| formula | symmetry | theory | result |
|---|---|---|---|
| Ag2RbSbS3 | P-1, No. 2 | ML-r2SCAN + SOC | CB spin splitting 0.0 meV |
| Y9Ge3N2 | P-3m1, No. 164 | ML-DFT-r2SCAN | elastic tensor component C44 43.6 GPa |
| Tl3GeAs3 | P-1 | ML-DFT-r2SCAN | cohesive energy (E_coh) 2.74 eV atom⁻¹ |
| Sc2CoNi5Ge4Rh3 | R-3m, No. 166 | ML-DFT-r2SCAN | ρλ product along the best axis 16.0 ×10⁻¹⁶ Ω m² |
| PtNi2Nb | P4/mmm, No. 123 | ML-DFT-r2SCAN | Debye temperature 365 K |
| B2O3 | Ia-3, No. 206 | ML-DFT-r2SCAN | hydrostatic bulk modulus 15 GPa |
| NiY2BaO5 | Immm, No. 71 | ML-r2SCAN+U and HSE06 | optical reflectivity at photon energies below E_g 0.115 |
| RuYO3 | Pnma, No. 62 | ML-DFT-HSE06 | density 6.89 g/cm^3 |